Calculated results with some random noise added

zinc-blende SiGe, V_Si-H_i complex, an ordered alloy; approximate HSE06; transition level above valence band (+1/0): 0.33 eV
wurtzite AlN, O substituting for N next to the N monovacancy; approximate HSE06 (remark: O_N–v_N(+4) may not be converged); binding energy (attraction positive) for O_N(+1) + v_N(+3) → O_N–v_N(+4): -1.52 eV